| crystal | space group | method | resistivity times mean free path along best axis [×10⁻¹⁶ Ω m²] |
|---|---|---|---|
| In3Ni3Si | Cmcm | ML-r²SCAN | 11 |